Estimates from a network trained on simulations for real and hypothetical materials (not simulated directly).

ML-evGW0 gives AgAlCs2F6 (space group No. 225) an estimated electronic band gap of 8.2 eV.
ML-HSE06 with spin-orbit coupling gives N4Os3 (space group No. 227) an estimated electronic band gap of 0.0 eV.
ML-DFT-HSE06 predicts that GeN2Sr (space group No. 152) has an estimated electronic band gap of 3.7 eV.
ML-DFT-HSE06 gives Co4Er3O24Pr9 (space group No. 146) (remark: 4f levels left out) an estimated electronic band gap of 3.8 eV.
ML-DFT-HSE06 gives AgGa3P2Se2 (space group No. 115) an estimated electronic band gap of 1.5 eV.
ML-DFT-HSE06 gives Li2WO4·H2O (space group No. 40) an estimated electronic band gap of 6.8 eV.
ML-DFT-HSE06 gives AgLi2NdOSeTe (space group No. 59) (remark: 4f levels left out) an estimated electronic band gap of 2.5 eV.
ML-DFT-HSE06 predicts that AgI4In (space group No. 36) has an estimated electronic band gap of 2.5 eV.
ML-DFT-HSE06 gives Ag5Au5Cl2Rb8 (space group No. 12) an estimated electronic band gap of 0.0 eV.
ML-DFT-HSE06 gives Al4As4BeTe (space group No. 4) an estimated electronic band gap of 2.4 eV.
ML-DFT-HSE06 predicts that CoPa2Te6 (space group No. 31) has an estimated electronic band gap of 0.0 eV.
ML-G0W0 with spin-orbit coupling gives Ba2GaNaS3Se (space group No. 19) an estimated electronic band gap of 4.1 eV.